Estimated by a model fitted to DFT

## α-Al2O3 (space group R-3c), Se_O-Y_Al pair
ML-predicted HSE06 results
binding energy for Se_O(0) + Y_Al(0) → Se_O–Y_Al(0): 0.16 eV

## polar orthorhombic HfO2, In_Hf substitution paired with yttrium replacing a hafnium atom
ML-predicted HSE06 results
stabilization energy of the pair in In_Hf(+1) + Y_Hf(+1) → In_Hf–Y_Hf(+2): 0.66 eV